Rough figures, taken from calculations and perturbed at random

formula	system	method	result
hexagonal GaN	fluorine at a nitrogen site paired with germanium replacing a gallium atom	approximate HSE06	binding energy in the neutral charge state 0.65 eV
4H-SiC	B(i) with charge +1	approximate r2SCAN	migration barrier (within the (0 0 1) plane) 0.81 eV